Machine-learning estimates, not calculations

Calculations on Nb substituting for Hf adjacent to Nb at a site normally held by Hf in monoclinic HfO2 with estimated HSE06 (remark: shallow levels aren't counted) yield a thermodynamic charge transition level (0/-1) from the valence band of 4.45 eV.